Estimates, from a fitted model

Columns: ML-estimated bulk modulus [GPa]; ML-estimated enthalpy of formation from the elements [eV/atom]; ML-estimated thermal conductivity [W/m·K]; ML-estimated volume per atom [Å³]; ML-estimated Debye temperature [kelvin]
Cs5NaGeS5 18.0 -1.3 0.434 35 150
LaCrP3 105 -0.9 3.54 18.2 390
NbCu2 170 -0.03 56 13.7 380
FeCoCu 154 0.02 69 11.7 390
CoH2 145 0.03 24.9 5.8 610
Dy2PdSe 85 -1.4 10.0 23 220
As0.4Sb0.6 43.9 -0.05 9.5 27 230
Pnma RbFeBr4 12.1 -1.2 1.03 34 120
Ti(CuO2)2 110 -1.9 3.55 10.8 450
Ta2RhC (No. 194) 265 -0.59 21.7 13.6 330
Fe1.9Al0.1CuGa 143 -0.11 22.2 12.5 340
TiAl4Co3O11 194 -2.7 3.66 9.8 700
Al2Si0.935H0.408O4.3F1.7 152 -3.4 7.1 9.4 810
CaMg(TeO3)2 51 -2.1 1.74 14.9 340
Pd2SB2 137 -0.29 19.9 12.7 300
LaCrAs3 96 -0.8 5.1 20 280